{"compound": "In8 S8 Se14 W7", "space_group": "R3", "method": "ML-r2SCAN+D4", "ΔH_f [eV per atom]": -0.67}
{"compound": "K2MgSiS4", "space_group": "I-42m", "system": "Ge on Mg's site", "method": "ML-r2SCAN with HSE06 band edges", "remark": "further charges may be stable", "transition level ε(+/0) measured from the VBM [eV]": 1.38}
{"compound": "Ca1 O4 Sc1 Y1", "space_group": "Pnma", "method": "ML-HSE06", "estimated energy gap [eV]": 5.19}
{"compound": "Mo1 Si1 Ti1(10-10) surface", "space_group": "P-62m", "method": "ML-r2SCAN", "work function Φ [eV]": 4.20}
{"compound": "Mn3 Pt12 W1", "space_group": "P4/mmm", "method": "ML-r2SCAN", "estimated energy gap [eV]": 0.00}
{"compound": "As1 Ge1 Lu2", "space_group": "Cmcm", "method": "ML-r2SCAN", "ΔH_f [eV per atom]": -1.27}
{"compound": "Cl1 O8 Pt6 Sc1", "space_group": "Fm-3m", "method": "ML-r2SCAN", "estimated energy gap [eV]": 0.00}
{"compound": "RhTaF5·2H2O", "space_group": "Imma", "method": "ML-HSE06", "high-frequency dielectric constant ε_∞": 2.50}
{"compound": "a-SiO2/InO_x/a-HfO2 (10.9×10¹⁴ In atoms/cm² in the interlayer)", "method": "ML-r2SCAN", "remark": "a learned potential made the glass; this method failed a lab check; the HfO2 is largely crystalline", "gate threshold voltage shift [V]": -0.168}
{"compound": "Ge1 In2 Nb2 Pt2 Sb1", "space_group": "I-4m2", "method": "ML-r2SCAN", "plasma frequency [eV]": 2.78}
{"compound": "Hf5 Sn4(10-11) surface", "space_group": "P6_3/mcm", "method": "ML-r2SCAN", "work function Φ [eV]": 4.07}
{"compound": "CaGa2O4", "space_group": "P-3m1", "system": "(10-12) surface", "method": "ML-r2SCAN+rVV10", "ionization potential (IP) [eV]": 5.94}
{"compound": "F10 Hg1 O2 Te2", "space_group": "C2/c", "method": "ML-r2SCAN+rVV10", "remark": "without LO-TO splitting", "highest optical phonon frequency at Γ [cm^-1]": 882}
{"compound": "Cr1 Hf1 Li1 O10 Sb4", "space_group": "P-4b2", "system": "Li monovacancy (V_Li)", "method": "ML-HSE06", "remark": "further charges may be stable", "transition level ε(+/0) measured from the VBM [eV]": 0.30}
{"compound": "amorphous Ge22.4La12Ti3O50.1N12.5", "method": "ML-r2SCAN", "remark": "a learned potential made the glass", "estimated E_gap (incl. tail states) [eV]": 2.89}
{"compound": "monolayer SnS2 on TiS2", "method": "ML-r2SCAN+rVV10", "work of separation without relaxation [J m⁻²]": 0.23}